Machine-learning estimates, not calculations

ML-estimated r2SCAN+rVV10 predicts that Ag2SeO4(011) on LiI(110) has a work of separation of 0.94 J/m².
ML-estimated r2SCAN+rVV10 gives I41/amd Sn(110) on R-3m Ba3P2O8(0001) (remark: this method failed a lab check: work of separation) a work of separation of 0.29 J/m².
ML-estimated r2SCAN+rVV10 predicts that V3Sb(111) on InN(0001)A (remark: this method failed a lab check: work of separation) has a work of separation of 4.16 J/m².
ML-estimated r2SCAN+rVV10 predicts that Zr5Al3C(10-10) on AgLaOS(001) (remark: this method failed a lab check: work of separation) has a work of separation of 2.52 J/m².
ML-estimated r2SCAN+rVV10 predicts that Rb2S(110) on BaF2(110) has a work of separation of 0.43 J/m².
ML-estimated r2SCAN+rVV10 gives NdZn(111) on Zr3AlN(010) a work of separation of 3.02 J/m².
ML-estimated r2SCAN+rVV10 gives PdCoO2(0001) on TiGa3(101) a work of separation of 4.56 J/m².
ML-estimated r2SCAN+rVV10 gives TaN(11-20) [P-62m] on BaSiO3(001) (remark: this method failed a lab check: work of separation) a work of separation of 0.72 J/m².